Surrogate-model predictions for materials that may not exist (not first-principles results)

ML-r2SCAN+rVV10 with HSE06 band edges predicts that 1L WSi$_2$N$_4$ contacted by HfN(100) (remark: this method failed a lab check) has an electron barrier of -0.02 eV.

ML-r2SCAN predicts that the (001) surface of SrTa$_7$O$_9$ (P4/mmm, #123) has a surface energy of 1.20 J/m².

ML-r2SCAN+rVV10 gives I$\bar{4}$2d CuInS$_2$(110)/Fm$\bar{3}$m Au(110) (remark: this method failed a lab check) a work of separation of 1.28 J/m².

ML-r2SCAN gives Tm3SbO3 (C2/m) a bulk modulus of 112 GPa.

ML-r2SCAN predicts that Sc in the Al matrix (T = 600 K) has a free energy of segregation to grain boundaries of -0.37 eV.

ML-r2SCAN with HSE06 band edges gives an ErS/InGaP$_2$(001) Schottky contact (remark: this method failed a lab check; 4f levels left out) an electron barrier of 0.86 eV.

ML-r2SCAN with HSE06 band edges gives a substitutional N impurity at the Se site in Ag$_3$FeSe$_3$ (R$\bar{3}$c, #167) (remark: further charges may be stable) a transition level above valence band (+1/0) of 0.08 eV.

ML-r2SCAN+rVV10 predicts that the (011) surface of CuHgTeBr (Pmma) has a surface energy of 0.30 J/m².

ML-r2SCAN predicts that amorphous SiO2/HfO2 with an oxide layer of 50% Lu and 50% W (remark: a learned potential made the glass; this method failed a lab check; the HfO2 is largely crystalline) has a threshold shift of -0.099 V.

ML-r2SCAN predicts that Se$_5$Br$_3$O$_5$F$_3$ (I4mm, #107) has a predicted band gap of 1.63 eV.

ML-r2SCAN predicts that a neutral Co-site vacancy in FeCo$_4$ (I4/mmm, #139) (Co-rich conditions) has a formation energy of 1.80 eV.

ML-PBEsol gives the (101) surface of SrBe2Al3B4 (I41/amd) a work function of 3.22 eV.